# Machine-learning estimates for possibly hypothetical materials (not first-principles results)

| formula | symmetry | system | theory | energy to exchange two nearby atoms [eV] |
|---|---|---|---|---|
| hexagonal Er2RuSi3 | P63/mmc, no. 194 | one ruthenium and one silicon atom with their lattice sites swapped, charge: 0 | ML-r2SCAN meta-GGA | 1.91 |
| MgFe3Ti4O12 | Im-3 | Fe and Ti on each other's sites, charge: 0 | ML-r2SCAN+U | 0.73 |
| triclinic SrTi4O8 | P-1, no. 2 | one strontium and one titanium atom with their lattice sites swapped, charge: 0 | ML-r2SCAN+U | 2.88 |
| tetragonal Tb2RuO2 | I4/mmm, no. 139 | one ruthenium and one terbium atom with their lattice sites swapped, charge: 0 | ML-r2SCAN meta-GGA | 6.61 |
| tetragonal SrIrSi3 | I4mm, no. 107 | one iridium and one silicon atom with their lattice sites swapped, charge: 0 | ML-r2SCAN meta-GGA | 1.18 |
| tetragonal AgNi2YS4 | I-42m, no. 121 | one silver and one nickel atom with their lattice sites swapped, charge: 0 | ML-r2SCAN meta-GGA | 0.37 |
| Ta3Te | Pm-3n | Ta and Te on each other's sites, charge: 0 | ML-r2SCAN meta-GGA | 1.86 |
| triclinic MgH2P2O6·4H2O | P-1, no. 2 | one hydrogen and one oxygen atom with their lattice sites swapped, charge: 0 | ML-r2SCAN+rVV10 | 2.47 |
| trigonal RbCaLaCl6 | P-31c, no. 163 | one calcium and one lanthanum atom with their lattice sites swapped, charge: 0 | ML-r2SCAN+rVV10 | 0.29 |
| Y3SiBi5 | P63/mcm | Bi and Si on each other's sites, charge: 0 | ML-r2SCAN+rVV10 | 0.88 |
| cubic barium monosulfide | Pm-3m, no. 221 | one sulfur and one barium atom with their lattice sites swapped, charge: 0 | ML-r2SCAN meta-GGA | 5.38 |
| tetragonal Ba3Sc2Cr2As2O5 | I4/mmm, no. 139 | one chromium and one scandium atom with their lattice sites swapped, charge: 0 | ML-r2SCAN meta-GGA | 1.98 |
| rhombohedral ZrCaC2 | R-3m, no. 166 | one calcium and one zirconium atom with their lattice sites swapped, charge: 0 | ML-r2SCAN meta-GGA | 1.78 |
| SrMg2Cu | Cmcm | Mg and Sr on each other's sites, charge: 0 | ML-r2SCAN meta-GGA | 1.29 |
| rhombohedral SrSn3 | R-3m, no. 166 | one tin and one strontium atom with their lattice sites swapped, charge: 0 | ML-r2SCAN meta-GGA | 1.39 |
| orthorhombic Al5Sr | Cmmm, no. 65 | one aluminum and one strontium atom with their lattice sites swapped, charge: 0 | ML-r2SCAN meta-GGA | 2.36 |